ZnGeAsP (space group Cc), Pr-for-Zn substitution, optimal growth conditions for forming the defect; ML-r2SCAN with HSE06 band edges (remark: further charges may be stable); energy of formation for net charge 0 with the electron chemical potential at the VBM 3.63 eV